Estimated by a model fitted to DFT

| crystal | space group | system | functional | remark | result |
|---|---|---|---|---|---|
| 4H-SiC | P63mc | Be substituting for C next to an O interstitial | ML-predicted HSE06 | - | binding energy (positive if they attract) (Be_C(-1) + O_i(0) → Be_C–O_i(-1)) 1.68 eV |
| wurtzite GaN | P63mc | Si substituting for Ga beside Cu replacing a Ga atom | estimated HSE06 | - | association energy for Cu_Ga(0) + Si_Ga(+1) → Cu_Ga–Si_Ga(+1) 0.21 eV |
| diamond | - | complex of aluminum in place of one carbon atom and bismuth in place of one carbon atom | ML-predicted HSE06 | shallow levels aren't counted | transition level above valence band (+2/+1) 1.24 eV |
| hexagonal BN | - | Cd in place of one B atom paired with a Si atom occupying a B site | estimated HSE06 | shallow levels aren't counted | -1/-2 charge-state transition energy above the VBM 4.45 eV |
| alpha-quartz SiO2 | P3221 | interstitial K adjacent to O substituting for Si | ML-HSE06 | - | binding energy (positive if they attract) (O_Si(-1) + K_i(+1) → O_Si–K_i(0)) 2.92 eV |
| bulk 2H-WS2 | - | strontium on the tungsten site beside hafnium in place of one tungsten atom | ML-predicted HSE06 | - | charge-conserving binding energy for Hf_W(-1) + Sr_W(0) → Hf_W–Sr_W(-1) 0.91 eV |
| zinc-blende GaAs | - | interstitial F beside substitutional Si on the As sublattice | estimated HSE06 | - | E_B (neutral) 1.25 eV |
| wurtzite AlN | - | substitutional Y on the Al site paired with an interstitial C atom at nearest-neighbour distance | estimated HSE06 | shallow levels aren't counted | +2/+1 level relative to the VBM 1.67 eV |
| cubic In2O3 | - | complex of Be substituting for In and a Sb_In substitution | estimated HSE06 | - | complex binding energy for total charge +1 0.94 eV |
| 2H-MoS2 | - | vacant S site with substitutional Sr on the Mo site as its nearest neighbour | estimated HSE06 | - | binding energy of the -2 complex 0.92 eV |
| monoclinic HfO2 | - | 1NN complex of a single Ni interstitial with an extra N atom between lattice sites | surrogate HSE06 | - | energy gain upon N_i(-3) + Ni_i(+1) → N_i–Ni_i(-2) 1.5 eV |
| monoclinic ZrO2 | - | substitutional Si on the O sublattice diffusing with a O vacancy, q = 0 | surrogate r2SCAN | - | kinetic barrier to long-range diffusion 2.6 eV |